Estimated by a model fitted to DFT

The C_Ga-N_i complex in β-Ga2O3 was studied in ML-HSE06, where its binding energy at E_F = the conduction band's bottom equals 2.34 eV.

Within estimated HSE06, a complex of the Cu interstitial and one Ti atom in place of a host Ga atom at nearest-neighbour separation in zinc-blende GaP is found to have a binding energy evaluated at the conduction band's bottom of 0.29 eV.

Ca at a site normally held by Zr next to the B_Zr substitutional defect in m-ZrO2 was studied in surrogate HSE06, where its charge-neutral pair binding energy equals 1.45 eV.

An extra N atom between lattice sites adjacent to substitutional K on the Be site in wurtzite BeO (P63mc) was studied in ML-estimated HSE06, where its charge-neutral pair binding energy equals 3.15 eV.

Within surrogate HSE06, the H_i defect paired with an extra F atom between lattice sites at nearest-neighbour distance in C (Fd-3m) is found to have a fixed-charge binding energy for F_i(-1) + H_i(-1) → F_i–H_i(-2) of -0.6 eV.

The In_Sn-Mo_Sn pair in rutile SnO2 (P42/mnm) was studied in ML-HSE06, where its equilibrium binding energy at the valence band's top equals 0.32 eV.

A complex of a germanium atom occupying an aluminum site and tin on the aluminum site in wurtzite AlN was studied in ML-predicted HSE06, where its Fermi-level-dependent binding energy at mid-gap equals -0.55 eV.

A missing N atom next to interstitial F in h-BN (P63/mmc) was studied in ML-predicted HSE06, where its binding energy of the pair in charge state 0 equals 3.56 eV.

Within ML-predicted HSE06, P occupying one Ge site and substitutional S on the Ge site side by side in diamond-cubic Ge is found to have a binding energy (positive if they attract) (Fermi level at mid-gap) of 0.84 eV.

A single Sc atom replacing Hf in the first coordination shell of Ta at a site normally held by Hf in monoclinic HfO2 was studied in ML-predicted HSE06, where its association energy for Sc_Hf(0) + Ta_Hf(+1) → Sc_Hf–Ta_Hf(+1) equals 0.07 eV.

Substitutional Be on the In site with the Zn_In substitutional defect as its nearest neighbour in bixbyite In2O3 was studied in ML-predicted HSE06, where its defect-pair binding energy for Be_In(+1) + Zn_In(0) → Be_In–Zn_In(+1) equals 1.13 eV.

Within ML-estimated HSE06, the Ag_W-Ta_W complex in 2H-WS2 (P63/mmc) is found to have an energy released by the reaction Ag_W(0) + Ta_W(-1) + h⁺ → Ag_W–Ta_W(0) of 0.36 eV.

Within ML-estimated HSE06, a nearest-neighbor pair of Mg on the Ga site and C replacing an As atom in zinc-blende GaAs (F-43m) is found to have a complex binding energy with E_F at the conduction band's bottom of -0.15 eV.

Within surrogate HSE06, substitutional nitrogen on the oxygen sublattice paired with an extra, interstitial iron atom in theta-Al2O3 is found to have a reaction energy gain for N_O(-1) + Fe_i(+1) → N_O–Fe_i(0) of 1.12 eV.

The V_N-Li_i complex in α-GaN was studied in ML-predicted HSE06, where its binding energy for E_F pinned at the conduction band's bottom equals 1.29 eV.

Within ML-predicted HSE06, the Mg_Si-Li_i pair in beta-Si3N4 is found to have a binding energy associated with Mg_Si(-1) + Li_i(+1) → Mg_Si–Li_i(0) of 1.01 eV.

An extra, interstitial O atom beside Ba on the Ga site in CuAu-type InGaAs2 (an ordered alloy) was studied in ML-estimated HSE06, where its equilibrium binding energy at mid-gap equals 0.29 eV.

A complex of a hafnium atom occupying an yttrium site and an extra, interstitial nitrogen atom in C-type Y2O3 was studied in surrogate HSE06, where its binding energy (positive if they attract) (Hf_Y(+1) + N_i(-3) → Hf_Y–N_i(-2)) equals 1.34 eV.

A complex of a single Li interstitial and an interstitial Na atom at nearest-neighbour separation in silicon was studied in ML-predicted HSE06, where its binding energy when E_F lies at the conduction band's bottom equals 0 eV.

Within surrogate HSE, Zn on O's site next to interstitial vanadium (V, which isn't a vacancy) in wurtzite ZnO (P63mc) is found to have a binding energy (positive if they attract) (Fermi level at the conduction band's bottom) of 1.23 eV.

Within surrogate HSE06, the 1NN complex of substitutional Li on the In site with one Na atom in an interstitial position in zinc-blende InP is found to have a binding energy (positive if they attract) (Fermi level at the valence band's top) of 0.47 eV.

One F atom in place of a host C atom directly beside Re on the Si sublattice in 4H-SiC was studied in ML-estimated HSE06, where its binding energy (positive if they attract) (F_C(+2) + Re_Si(+1) → F_C–Re_Si(+3)) equals 0.35 eV.

Within estimated HSE06, a complex of boron on the zinc site and substitutional antimony on the zinc sublattice in zinc-blende ZnS is found to have a binding energy of the 0 complex of 0.89 eV.

Ga at a site normally held by Hf directly beside the N-on-O substitution in HfSiO4 (I41/amd) was studied in estimated HSE06, where its binding energy (positive if they attract) (Ga_Hf(-1) + N_O(+1) → Ga_Hf–N_O(0)) equals 1.21 eV.